Surrogate-model predictions

Formula & Functional & Remark & Work of separation [J/m²] \\
\hline
Pm-3m RuAl(110) on P63/mmc Mg(10-11) & ML-estimated r2SCAN+rVV10 & - & 2.7 \\
P4$_{2}$/mnm IrO$_{2}$(110) grown on Pnma Ir$_{2}$Si(001) & ML-estimated r2SCAN+rVV10 & - & 2.5 \\
Cmcm ScGe$_{2}$(001) grown on P4$_{2}$/mnm TiO$_{2}$(100) & ML-estimated r2SCAN+rVV10 & this method failed a lab check: work of separation & 1 \\
Fm$\bar{3}$m Cs$_{2}$TeCl$_{6}$(110) grown on R$\bar{3}$c PrAlO$_{3}$(11$\bar{2}$0) & ML-estimated r2SCAN+rVV10 & - & 0.8 \\
P6$_{3}$/mmc Ti$_{2}$AlN(0001) grown on F$\bar{4}$3m HfPdSn(110) & ML-estimated r2SCAN+rVV10 & this method failed a lab check: work of separation & 4.1 \\
Pm-3m ScRh3(100) on R-3m NaInS2(10-14) & ML-estimated r2SCAN+rVV10 & this method failed a lab check: work of separation & 2.3 \\
Fd-3m LaRu2(110) on P42/mnm RuO2(101) & ML-estimated r2SCAN+rVV10 & - & 3.4 \\
Ca(111)/diamond-type C(110) interface & ML-estimated r2SCAN+rVV10 & this method failed its lab check & 3.1 \\
Ce(111)/NbSi$_{2}$(0001) interface & ML-estimated r2SCAN+rVV10 & this method has passed no lab check, and failed one on pairs that react & 3.1 \\
I4/mmm ZrH$_{2}$(101) grown on P6$_{3}$/mmc Pm(0001) & ML-estimated r2SCAN+rVV10 & - & 2 \\
P4/mcc TaTe$_{4}$(110) grown on F$\bar{4}$3m AlP(110) & ML-estimated r2SCAN+rVV10 & this method failed a lab check: work of separation & 0.6 \\
Pm-3m TiRu(100) on I4/m Hf5Te4(110) & ML-estimated r2SCAN+rVV10 & - & 2.7 \\
P4/mmm TiAl(101) on Pm-3m TmAu(111) & ML-estimated r2SCAN+rVV10 & - & 2.7 \\
F-43m CuCl(110) on Pa-3 MgSe2(110) & ML-estimated r2SCAN+rVV10 & - & 0.8 \\
P-3m1 PtTe2(0001) on P-6m2 WC(10-10) & ML-estimated r2SCAN+rVV10 & - & 1 \\
P6$_{3}$/mmc Er(0001) grown on P$\bar{3}$m1 CaMg$_{2}$N$_{2}$(0001) & ML-estimated r2SCAN+rVV10 & this method failed a lab check: work of separation & 1.8 \\
P$\bar{3}$m1 Ta$_{2}$C(0001) grown on Fm$\bar{3}$m LaH$_{2}$(111) & ML-estimated r2SCAN+rVV10 & - & 2.4 \\
I4$_{1}$/amd LuPO$_{4}$(110) grown on P6$_{3}$/mmc MoSe$_{2}$(0001) & ML-estimated r2SCAN+rVV10 & - & 0.3 \\
Pt(111)/CaSnO$_{3}$(001) interface & ML-estimated r2SCAN+rVV10 & this method failed a lab check: a work of adhesion's change between two substrates & 1.6 \\
F-43m BeS(110) on F-43m CdS(110) & ML-estimated r2SCAN+rVV10 & - & 0.3 \\
F$\bar{4}$3m GaAs(100) grown on I$\bar{4}$2d AgAlS$_{2}$(101) & ML-estimated r2SCAN+rVV10 & - & 1 \\
P6$_{3}$/mmc PtSb(10$\bar{1}$0) grown on Fm$\bar{3}$m Cu(111) & ML-estimated r2SCAN+rVV10 & - & 1.7 \\
Cmc2$_{1}$ MoP$_{2}$(010) grown on P4mm PbTiO$_{3}$(100) & ML-estimated r2SCAN+rVV10 & this method failed a lab check: work of separation & 0.5 \\
I$\bar{4}$3d Y$_{2}$C$_{3}$(100) grown on Pm$\bar{3}$m ScPt$_{3}$(100) & ML-estimated r2SCAN+rVV10 & - & 3.2 \\